# Surrogate-model predictions for known or invented materials (not simulated directly)

Calculations on Sb12NbO20 in I23 with ML-r2SCAN yield a gravimetric heat capacity at constant volume (298 K) of 0.36 J g⁻¹ K⁻¹.
Calculations on K3Na3ZnCl4F4 in P21/m with ML-r2SCAN+U shifted to the HSE06 gap yield a refractive index extrapolated to infinite wavelength of 1.51.
With ML-r2SCAN with HSE06 band edges, we obtain for a NbRh/Si(100) Schottky junction, with Ge segregation (remark: this method failed a lab check) a barrier height ΦBp of 0.6 eV.
Calculations on Na3Np2PuSe6 in C2/m with ML-r2SCAN+rVV10 yield a formation enthalpy with spin-orbit coupling of -1.7 eV per atom.
Calculations on Al16Si8TeSe7 in I-4 (at 300 K) with ML-r2SCAN+rVV10 yield a thermal diffusivity α (lattice only) of 8 mm²/s.
With ML-r2SCAN, we obtain for WMnPt14 in P4/mmm an energy by which FM order is favored over the best competing order of -7 meV per magnetic atom.
Calculations on LaCo4P3 in P4/mmm with ML-r2SCAN yield a bulk modulus of elasticity of 136 GPa.
With ML-r2SCAN, we obtain for YIrNi in Cmcm a predicted Eg^SOC of 0.0 eV.
With ML-r2SCAN, we obtain for Hf2Ir5Be2In in P4/mbm a real part ε1 of the complex permittivity for 633 nm light of 7.
Calculations on Ti3Rh4P4 in Pm with ML-r2SCAN yield an elastic constant C13 of 146 GPa.
With ML-r2SCAN+U and HSE06, we obtain for SiW3O9 in Cc a maximum thin-film energy harvesting figure of merit of 5.3 GPa.
Calculations on Ir(001) bonded to lithium metasilicate-type Li2SiO3(100) with ML-r2SCAN+rVV10 (remark: this method failed a lab check) yield an equilibrium contact angle of 142 °.